Output of a DFT surrogate:

We ran ML-r²SCAN on the strontium aluminum phosphide Sr₃Al₂P₄ in C2/c (temperature: 300) and found that its κ_L (avg., isotopically pure, 300 K, r2SCAN-BTE) is 2.57 W/(m K).

When the beryllium magnesium tin phosphide BeMgSn₂P₄ in I4̄ is calculated with ML-r²SCAN+rVV10, the κ_L (avg., isotopically pure, 300 K, r2SCAN-BTE) is 24.1 W/(m K).

We ran ML-r²SCAN+U on NaFe2Se6 in P42nm (at 300 K) and found that its κ_lat without phonon-isotope scattering is 0.82 W/(m K).

When the copper titanium oxide Cu₂TiO₅ in P1̄ (at 300 K) is calculated with ML-r²SCAN, the κ_lat without phonon-isotope scattering is 9.1 W/(m K).

When the titanium nickel manganese oxide Ti₂NiMnO₆ in C2/c (at 300 K) is calculated with ML-r²SCAN+U, the κ_lat without phonon-isotope scattering is 8.0 W/(m K).

We ran ML-r²SCAN on the barium copper tungsten oxide BaCu₃W₂O₁₀ in C2/m (at 300 K) and found that its κ_lat without phonon-isotope scattering is 2.30 W/(m K).

When K₅Na₂Si₉Ge₃Pt in I4̄m2 (temperature: 300) is calculated with ML-r²SCAN, the κ_L (avg., isotopically pure, 300 K, r2SCAN-BTE) is 0.78 W/(m K).

We ran ML-r²SCAN on the indium tungsten nitride In₂WN₄ in P2₁/c (at 300 K) and found that its κ_lat without phonon-isotope scattering is 7.6 W/(m K).

When the thallium indium selenide TlIn₃Se₅ in R32 (temperature: 300) is calculated with ML-r²SCAN+rVV10, the κ_L (avg., isotopically pure, 300 K, r2SCAN-BTE) is 0.42 W/(m K).

We ran ML-r²SCAN on intermetallic ZrFeRhAl in F4̄3m and found that its κ_L (avg., isotopically pure, 300 K, r2SCAN-BTE) is 21.3 W/(m K).

When BaCaGaBiO in Pbca (at 300 K) is calculated with ML-r²SCAN+rVV10, the κ_lat without phonon-isotope scattering is 2.06 W/(m K).

We ran ML-r²SCAN+U on β-MnB₄O₇ (at 300 K) and found that its κ_lat without phonon-isotope scattering is 22.8 W/(m K).